Estimated by a model fitted to DFT

ferroelectric orthorhombic HfO2, C_Hf-Cu_i complex by ML-predicted HSE06 (remark: shallow levels aren't counted) -> transition level for +3/+2 relative to the VBM 0.76 eV